Estimated by a model fitted to DFT

ML-r2SCAN+rVV10 predicts that Ag3Sn(021) with a MgAu(110) overlayer has a separation work of 1.64 J m-2. ML-r2SCAN+rVV10 predicts that P63/mcm Zr5Si3(10-10) on P6422 TaSi2(10-10) has a separation work of 4.12 J m-2. ML-r2SCAN+rVV10 predicts that Te(10-10) with a B6As(10-11) overlayer has a separation work of 1.71 J m-2. ML-r2SCAN+rVV10 predicts that CaTe(100) with an AuBr(001) overlayer has a separation work of 0.24 J m-2. ML-r2SCAN+rVV10 gives Ba3SnO(100) with an Al(111) overlayer a separation work of 1.31 J m-2. ML-r2SCAN+rVV10 gives Au(100) with a ZrPtGe(100) overlayer a separation work of 3.53 J m-2. ML-r2SCAN+rVV10 predicts that Ag2O3(010) with a FeBO3(10-11) overlayer has a separation work of 1.01 J m-2. ML-r2SCAN+rVV10 gives P21/c MoO2(010) on Fm-3m SrTe(100) (remark: this method failed a lab check: work of separation) a separation work of 0.67 J m-2. ML-r2SCAN+rVV10 predicts that LiCl(100) with an AcH2(111) overlayer (remark: this method failed a lab check: work of separation) has a separation work of 0.54 J m-2. ML-r2SCAN+rVV10 gives Fm-3m Co2MnGa(110) on P63/mmc TaS2(0001) a separation work of 1.7 J m-2. ML-r2SCAN+rVV10 predicts that YCu5(10-10) with an Ir2P(111) overlayer has a separation work of 3.5 J m-2. ML-r2SCAN+rVV10 gives Pnma CuSbS2(001) on Cmm2 V2MoO8(010) a separation work of 0.64 J m-2. ML-r2SCAN+rVV10 predicts that cubic CdS(110) with a TiNiSn(110) overlayer has a separation work of 2.08 J m-2. ML-r2SCAN+rVV10 predicts that Cmcm Nb2B3(010) on Pm-3m BaMoO3(100) has a separation work of 3.1 J m-2. ML-r2SCAN+rVV10 gives P63/mmc Ti2AlC(0001) on Cmcm ZrGe2(010) a separation work of 4.92 J m-2. ML-r2SCAN+rVV10 predicts that KZnF3(110) with a Bi2Al4O9(010) overlayer has a separation work of 0.32 J m-2. ML-r2SCAN+rVV10 predicts that Ba2ZrS4(001) with a NbAs(001) overlayer (remark: this method failed a lab check: work of separation) has a separation work of 1.62 J m-2. ML-r2SCAN+rVV10 gives Pm-3m LaZn(100) on Fm-3m TaN(100) a separation work of 2.13 J m-2. ML-r2SCAN+rVV10 gives NiGe(011) with a RuO2(101) overlayer a separation work of 1.5 J m-2. ML-r2SCAN+rVV10 gives P4/nmm LaCuOSe(102) on Pm-3m UO3(110) a separation work of 0.92 J m-2. ML-r2SCAN+rVV10 predicts that YBO3(100) with a TiSb2(101) overlayer (remark: this method failed a lab check: work of separation) has a separation work of 1.4 J m-2. ML-r2SCAN+rVV10 gives Pt(111) with a Be(10-10) overlayer a separation work of 4.82 J m-2. ML-r2SCAN+rVV10 predicts that ZnCr2O4(110) with a NiCl2(0001) overlayer has a separation work of 0.3 J m-2. ML-r2SCAN+rVV10 gives ThNiSn(110) with a Hf3Te2(001) overlayer (remark: this method failed a lab check: work of separation) a separation work of 0.85 J m-2.